Estimated by a model fitted to DFT

A Li–Ta defect pair (Li_{Zn}–Ta_{In}) in monoclinic indium gallium zinc oxide (InGaZnO4) in P2/m (chemically ordered alloy) was studied in ML-estimated hybrid DFT (HSE06), where its E_b (positive means attraction) for Li_{Zn}′ + Ta_{In}^•• -> (Li_{Zn}–Ta_{In})^• equals 0.74 eV.
A Si–Cr defect pair (Si_{Ca}–Cr_{i}) in cubic calcium difluoride (CaF2) in Fm-3m was studied in ML-hybrid DFT (HSE06), where its E_b (positive means attraction) for Si_{Ca}^•• + Cr_{i}^•• -> (Si_{Ca}–Cr_{i})^•••• equals -0.38 eV.
A Zr–Be defect pair (Zr_{Al}–Be_{i}) in θ-aluminum(III) oxide was studied in ML-hybrid DFT (HSE06) (remark: shallow levels aren't counted), where its (1+/0) CTL above the VBM equals 5.44 eV.
Within ML-hybrid DFT (HSE06), a Ga–Lu defect pair (Ga_{Hf}–Lu_{Hf}) in monoclinic ordered Hf0.5Zr0.5O2 in Pc (chemically ordered alloy) (remark: shallow levels aren't counted) is found to have a (2+/1+) CTL above the VBM of 0.45 eV.
Within surrogate hybrid DFT (HSE06), C on B's site next to interstitial Ni in h-BN in P63/mmc is found to have an E_b (positive means attraction) for C_{B}^• + Ni_{i}^• -> (C_{B}–Ni_{i})^•• of -1.16 eV.
An As–Hf defect pair (As_{N}–Hf_{Al}) in w-aluminium nitride was studied in ML-estimated hybrid DFT (HSE06) (remark: shallow levels aren't counted), where its (2+/1+) CTL above the VBM equals 0.74 eV.
Within ML-estimated hybrid DFT (HSE06), F on P's site next to interstitial Li in zinc-blende GaP in F-43m (remark: shallow levels aren't counted) is found to have a (1+/1-) CTL below the CBM of 0.79 eV.
Within ML-predicted hybrid DFT (HSE06), a Cl–Cl defect pair (Cl_{i}–Cl_{i}) in bixbyite diindium trioxide is found to have an E_b (positive means attraction) for Cl_{i}^• + Cl_{i}^• -> (Cl_{i}–Cl_{i})^•• of -0.03 eV.
Sc on Ga's site next to W on Ga's site in wurtzite GaN in P63mc was studied in estimated hybrid DFT (HSE06) (remark: shallow levels aren't counted), where its (1+/0) CTL above the VBM equals 2.9 eV.
Within ML-predicted hybrid DFT (HSE06), Al on C's site next to B on Si's site in 3C-SiC in F-43m is found to have an E_b (positive means attraction) for Al_{C}^• + B_{Si}′ -> (Al_{C}–B_{Si})^× of 2.27 eV.
A Mg–C defect pair (Mg_{Si}–C_{i}) in elemental silicon-I was studied in surrogate hybrid DFT (HSE06), where its E_b (positive means attraction) for neutral defects equals 2.05 eV.
An O–Se defect pair (O_{N}–Se_{N}) in beta-trisilicon tetranitride in P63/m was studied in ML-estimated hybrid DFT (HSE06) (remark: shallow levels aren't counted), where its (2+/0) CTL above the VBM equals 3.09 eV.